compound	symmetry	theory	cohesive energy E_c [eV atom⁻¹]
RuPt4Zn5	Pmmm	ML-r²SCAN	4.09
Sc2Ir4GaGe3	P-4m2	ML-r²SCAN	5.81
Nb2VIn	P4/mmm	ML-r²SCAN	5.02
Hf7Ta2C4N5	Fm-3m	ML-r²SCAN	7.88
ScNbVW	F-43m	ML-r²SCAN	5.60
Sr2BiPdO6	P21/c	ML-r²SCAN	4.49
Sr3SnCl8	P1	ML-r2SCAN+rVV10	4.12
Ni2BPt2	R-3m	ML-r²SCAN	5.55
Ta8Rh	I4/mmm	ML-r²SCAN	7.83
MnNb4Cr3Se8S6	P1	ML-r²SCAN	4.52
Ag2ZnSnSe3S	Cm	ML-r2SCAN+rVV10	3.22
C20H13N3O	P-1	ML-r2SCAN+rVV10	5.44
InF3	P63/mmc	ML-r²SCAN	3.95
La3Zn7Ga4	C2/m	ML-r²SCAN	2.90
ordered K0.8Cs0.2Cl	R-3m	ML-r2SCAN+rVV10	3.38
CaPt4S5	I4/m	ML-r2SCAN+rVV10	4.99